Estimates for ideal, clean interfaces

vanadium (110) on molybdenum mononitride (10−11) was studied in surrogate r2SCAN+rVV10 (remark: this method has passed no lab check, and failed one on pairs that react), where its W<sub>sep</sub> equals 5.2 J/m2. Within surrogate r2SCAN+rVV10, cobalt (0001) on nickel monosilicide (011) (remark: this method has passed no lab check, and failed one on pairs that react) is found to have a W<sub>sep</sub> of 3.5 J/m2. cubic SrHg (110) on an oP<sub>10</sub>-CrB<sub>4</sub> (100) substrate was studied in surrogate r2SCAN+rVV10, where its W<sub>sep</sub> equals 2.8 J/m2. tetragonal NbPd<sub>3</sub> (101) on a rhombohedral RbLaSe<sub>2</sub> (10-14) substrate was studied in surrogate r2SCAN+rVV10 (remark: this method failed a lab check: work of separation), where its W<sub>sep</sub> equals 1.7 J/m2. cubic rubidium sulfide (110) on a perovskite NdRhO<sub>3</sub> (100) substrate was studied in surrogate r2SCAN+rVV10, where its W<sub>sep</sub> equals 1.3 J/m2. L12 VIr<sub>3</sub> (100) on a monoclinic bismuth dioxide (100) substrate was studied in surrogate r2SCAN+rVV10 (remark: this method failed a lab check: work of separation), where its W<sub>sep</sub> equals 3.9 J/m2. cubic ruthenium aluminide (100) on a fcc silver (111) substrate was studied in surrogate r2SCAN+rVV10, where its W<sub>sep</sub> equals 3 J/m2. Within surrogate r2SCAN+rVV10, P-31m Ta2N(0001) on P-3m1 CaI2(0001) (remark: this method failed a lab check: work of separation) is found to have a W<sub>sep</sub> of 0.2 J/m2. F-43m ZnTe(110) on I4/m Ba2CaWO6(001) was studied in surrogate r2SCAN+rVV10, where its W<sub>sep</sub> equals 0.5 J/m2. orthorhombic Zr<sub>3</sub>AlN (001) on an orthorhombic lanthanum yttrium oxide (100) substrate was studied in surrogate r2SCAN+rVV10 (remark: this method failed a lab check: work of separation), where its W<sub>sep</sub> equals 1.9 J/m2. P42/mnm MoO2(101) on R-3c NaNO3(10-11) was studied in surrogate r2SCAN+rVV10 (remark: this method failed a lab check: work of separation), where its W<sub>sep</sub> equals 1 J/m2. tetragonal ditungsten boride (001) on an orthorhombic Pd<sub>3</sub>Te<sub>2</sub> (010) substrate was studied in surrogate r2SCAN+rVV10, where its W<sub>sep</sub> equals 3.9 J/m2. I4/mmm Tb2O2Te(101) on R-3m NaScO2(10-14) was studied in surrogate r2SCAN+rVV10, where its W<sub>sep</sub> equals 0.9 J/m2. Within surrogate r2SCAN+rVV10, orthorhombic platinum tetrafluoride (010) on an olivine-type beryllium aluminate (100) substrate is found to have a W<sub>sep</sub> of 1.7 J/m2. Within surrogate r2SCAN+rVV10, B2 PrMg (100) on a cubic yttrium dodecaboride (110) substrate is found to have a W<sub>sep</sub> of 3.5 J/m2. Within surrogate r2SCAN+rVV10, tetragonal dinickel boride (101) on a tetragonal zinc tin arsenide (110) substrate (remark: this method failed a lab check: work of separation) is found to have a W<sub>sep</sub> of 2.5 J/m2. Im-3m Nb(110) on Fd-3m Co3O4(110) was studied in surrogate r2SCAN+rVV10 (remark: this method failed a lab check: work of separation), where its W<sub>sep</sub> equals 4.9 J/m2. P4/mmm TiAl(001) on Pnnm FeP2(001) was studied in surrogate r2SCAN+rVV10 (remark: this method failed a lab check: work of separation), where its W<sub>sep</sub> equals 4.9 J/m2. Within surrogate r2SCAN+rVV10, hexagonal manganese antimonide (10-11) on a cubic germanium (110) substrate (remark: this method failed a lab check: work of separation) is found to have a W<sub>sep</sub> of 1.7 J/m2. Pnnm Pd2B(110) on P42/mnm TaO2(100) was studied in surrogate r2SCAN+rVV10, where its W<sub>sep</sub> equals 1 J/m2. hcp erbium (0001) on a hexagonal hafnium diboride (10-11) substrate was studied in surrogate r2SCAN+rVV10, where its W<sub>sep</sub> equals 3.3 J/m2. Within surrogate r2SCAN+rVV10, cubic Nb<sub>3</sub>Pt (100) on a hexagonal aluminum nitride (10-10) substrate (remark: this method failed a lab check: work of separation) is found to have a W<sub>sep</sub> of 3.6 J/m2. Within surrogate r2SCAN+rVV10, Pbcn W2C(010) on I4/mcm W5Si3(101) is found to have a W<sub>sep</sub> of 5.5 J/m2. orthorhombic V<sub>3</sub>B<sub>4</sub> (001) on a monoclinic zinc pyrovanadate (111) substrate was studied in surrogate r2SCAN+rVV10 (remark: this method failed a lab check: work of separation), where its W<sub>sep</sub> equals 3 J/m2.